triclinic C₂₆H₂₀Cl₂O₂S₄ (#2) was studied in ML-r2SCAN+rVV10, where its mean electron effective mass equals 4 electron masses.